According to ML-r²SCAN, monoclinic NaVZn15CuS3O16 (P2_1, #4) has an effective mass of holes of 6.0 m₀.
At the ML-r2SCAN+rVV10 level, an orthorhombic Sr2BiTe(001) slab (Cmcm, #63) shows an E_surf of 0.52 J m⁻².
According to ML-r²SCAN, tetragonal Sr3AlTaO7 (I4mm, #107) has an effective mass of electrons of 0.64 m₀.
At the ML-r2SCAN+rVV10 with HSE06 band edges level, rhombohedral NaBiO3(0001) with a hexagonal NiSb(10-10) overlayer (remark: this method failed a lab check) shows an electron Schottky barrier of -0.18 eV.